# A fitted model's guesses for materials that may not exist (not calculations)

With ML-r2SCAN shifted to the HSE06 gap, we obtain for Rb<sub>4</sub>CSO<sub>2</sub>F<sub>8</sub> in Cmcm a predicted onset above band gap of 0.460 eV.